Ac1 Hf1 Nb1 O6 (P312)
functional: ML-PBE0
remark: without LO-TO splitting
highest optical phonon frequency at Γ: 721 cm^-1

Sc6O2Se (Pnma), (310) surface
functional: ML-r²SCAN+rVV10
electron work function: 3.30 eV

La2CsTe (Fm-3m), (111) surface
functional: ML-r2SCAN meta-GGA
electron work function: 2.29 eV

Au3 Bi4 Ce3 (I-43d)
functional: ML-HSE06 hybrid DFT
predicted Eg: 0.75 eV

Au2 B1 Mo4 Sr12 Zn2 (P4/mmm)
functional: ML-r2SCAN meta-GGA
bulk resistivity at room temperature: 86 uOhm cm

In1 Ni2 Y4 Zr1 (I4/mcm)
functional: ML-r2SCAN meta-GGA
predicted Eg: 0.00 eV

amorphous Si59Sr36Y5 oxynitride with 24% N
functional: ML-r2SCAN meta-GGA
remark: a learned potential made the glass
formation energy per atom: -2.66 eV per atom

PdH–InP(100) interface
functional: ML-r2SCAN meta-GGA
energy per unit interface area: -0.10 J m-2